These calculated values have been blurred a little, so none is exact.

Entry for the interface of InxGa1−xAs (x = 0.5) with AlAs1−xSbx (x = 0.5625), pseudomorphic on InP(110): approximate HSE06 + SOC electron barrier from the first layer into the second layer = about 0.78 eV.
The table lists the approximate r2SCAN+rVV10 with HSE06 band edges electron barrier from the substrate into the film for the cubic LaAlO3(110)/cubic GaN(110) interface as about 0.08 eV.
Our approximate r2SCAN (VASP, relaxed, k points: 4) estimate of the energy of segregation from the bulk for P_Si in the film at the a-Ti0.50(Si,Ge)0.50/Si0.5Ge0.5 interface (sample 17, site 3, neighbors: 3 Ti, 1 Ge, 2 Si) is about -1.19 eV.
Density functional theory with approximate r2SCAN+rVV10 puts the work per unit area to rigidly separate the interface for single-layer MoS2/Bi(0001) at about 0.09 J/m^2.
For tetragonal W2B(101) on a zinc-blende ZnTe(110) substrate (remark: this method failed a lab check: a barrier's change between two metals on one substrate), the electron injection barrier at the approximate r2SCAN+rVV10 with HSE06 band edges level of theory is 1.31 eV.
Here the ε(+1/+2) − E_v for O on N's site next to a vacancy of N in h-BN (P63/mmc) (remark: O_N–v_N(+1) has rearranged away from the named sites; O_N–v_N can rearrange into a lower defect) is given by approximate r²SCAN as about 1.0 eV.
For a substitutional titanium impurity at the gallium site paired with interstitial oxygen in beta-Ga2O3, the complex binding energy (> 0 is attractive) for neutral pair from neutral constituents expected from approximate HSE06 is about 1.06 eV.
With exchange and correlation described by approximate HSE06, the energy barrier for migration along [0 1 0] for migration of the nitrogen interstitial in θ-Al2O3 (1- charge state) is about 0.66 eV.
Using approximate r2SCAN with HSE06 band edges, we find that the hole injection barrier for ZrVSi on GaP(110) (remark: this method failed its lab check) is about 1.15 eV.
Entry for WTeS on WSe2: approximate r2SCAN+rVV10 with HSE06 band edges electron barrier from the bottom layer into the top layer = -1.15 eV.
Within approximate r²SCAN, the impurity segregation energy (interface minus bulk Al0.5Ga0.5As) for Sn in place of Al or Ga at the interface of Al0.5Ga0.5As on GaAs(001) (1.56×10¹⁴ per cm²) comes to 0.1 eV.
For migration of the chlorine interstitial in InP (indium phosphide) (1+ charge state), approximate HSE06 gives the migration barrier for 3D percolation as about 1.53 eV.
